Output of a DFT surrogate

With ML-DFT-r2SCAN, we obtain for the (001) surface of CaBe5N4 in I-4 an E<sub>vac</sub> − E<sub>VBM</sub> of 2.91 eV.
Calculations on a MgScCF(10-10) slab in P6<sub>3</sub>mc with ML-DFT-r2SCAN yield an E<sub>vac</sub> − E<sub>VBM</sub> of 3.64 eV.
With ML-r2SCAN+D4, we obtain for the (001) surface of Cd2GeSe4 in I-42m an E<sub>vac</sub> − E<sub>VBM</sub> of 5.74 eV.
With ML-r2SCAN+rVV10, we obtain for a NpTl<sub>2</sub>NaCl<sub>8</sub>(111) slab in P2/m an E<sub>vac</sub> − E<sub>VBM</sub> of 6.67 eV.
With ML-r2SCAN+U, we obtain for a NiCs<sub>2</sub>O<sub>2</sub>(110) slab in I4/mmm an E<sub>vac</sub> − E<sub>VBM</sub> of 4.20 eV.
With ML-r2SCAN+rVV10, we obtain for the (210) surface of BiSbTe3 in P21/m an E<sub>vac</sub> − E<sub>VBM</sub> of 5.12 eV.
With ML-r2SCAN+rVV10, we obtain for a Ca<sub>4</sub>PS<sub>2</sub>Cl(211) slab in I4/mmm an E<sub>vac</sub> − E<sub>VBM</sub> of 3.82 eV.
Calculations on the (-121) surface of AlW(PO4)3 in P-1 with ML-DFT-r2SCAN yield an E<sub>vac</sub> − E<sub>VBM</sub> of 8.12 eV.